Estimates for ideal, clean interfaces

When a tetragonal TaO₂ (110)/trigonal Sb₂Te (0001) stack is calculated with estimated r2SCAN+rVV10, the work of separation (WoS) is 0.6 J m⁻².
We ran estimated r2SCAN+rVV10 on a TaN (101̄0) (P6̄m2)/cubic CaO (100) stack (remark: this method failed a lab check: work of separation) and found that its work of separation (WoS) is 0.7 J m⁻².
When a rhombohedral TlBiS₂ (011̄2)/orthorhombic FeP₂ (101) stack is calculated with estimated r2SCAN+rVV10, the work of separation (WoS) is 1.2 J m⁻².
We ran estimated r2SCAN+rVV10 on a fcc Ag (100)/tetragonal Ti₄O₅ (001) stack and found that its work of separation (WoS) is 1.4 J m⁻².
When an anti-Ruddlesden-Popper Ca₄P₂O (001)/tetragonal AuI (001) stack is calculated with estimated r2SCAN+rVV10, the work of separation (WoS) is 0.4 J m⁻².
We ran estimated r2SCAN+rVV10 on a Cd (0001) coating on RuSi (110) (caesium chloride type) (remark: this method has passed no lab check, and failed one on pairs that react) and found that its interfacial cleavage energy is 1.6 J m⁻².
We ran estimated r2SCAN+rVV10 on Fm-3m PbTe(100) on I4/mcm RbN3(001) and found that its work of separation (WoS) is 0.4 J m⁻².
When a B2 HoRh (111)/CsCl-type YbPd (111) stack is calculated with estimated r2SCAN+rVV10, the work of separation (WoS) is 3.4 J m⁻².